Learned estimates of DFT results for possibly hypothetical materials.

hexagonal Ta₅ZnPtO₇ in P6₃/mmc
functional: ML-r2SCAN
compression modulus: 240 GPa

TiGeTe6 in C2/m
functional: ML-r²SCAN+rVV10
compression modulus: 25.5 GPa

orthorhombic Ac₇Mn₈O₁₉ in Imma
functional: ML-r²SCAN+U
compression modulus: 135 GPa

tetragonal Hf₅GaAl₂ in I4/mmm
functional: ML-r2SCAN
compression modulus: 116 GPa

hexagonal ScZnPd in P-6m2
functional: ML-r2SCAN
compression modulus: 107 GPa

orthorhombic Na₂ZnGe in Cmcm
functional: ML-r2SCAN
compression modulus: 29.2 GPa

triclinic Dy₂CuGe₄O₁₂ in P-1
functional: ML-r²SCAN+U
compression modulus: 101 GPa

tetragonal CaY₄Bi₅ in I4/m
functional: ML-r2SCAN
compression modulus: 53 GPa

trigonal KLuMg₆Se₂S₆ in P-3m1
functional: ML-r2SCAN
compression modulus: 53 GPa

orthorhombic Mg₂Sc₁₅Ga₃Pt₇ in Cmcm
functional: ML-r2SCAN
compression modulus: 96 GPa

cubic MnHfMo₄ in F-43m
functional: ML-r2SCAN
compression modulus: 198 GPa

triclinic PrFeOTe₂ in P1
functional: ML-r2SCAN
compression modulus: 42.5 GPa

rhombohedral Sr₃RuAs₅O₁₈ in R32
functional: ML-r²SCAN+U+rVV10
compression modulus: 72 GPa

rhombohedral NF₃ (nitrogen trifluoride) in R3c
functional: ML-r2SCAN
compression modulus: 8.0 GPa

tetragonal Zn₂InAsAu₁₀ in P4/mmm
functional: ML-r2SCAN
compression modulus: 126 GPa

tetragonal Rh₄SeCu₄Zn₇Ge₂ in P4/mmm
functional: ML-r2SCAN
compression modulus: 143 GPa